Estimated by a model fitted to DFT

| compound | symmetry | system | theory | migration barrier [eV] |
|---|---|---|---|---|
| tetragonal zirconium oxide | P42/nmc | Ti(i) diffusion, +2 charge state | ML-DFT-r2SCAN | 1.91 |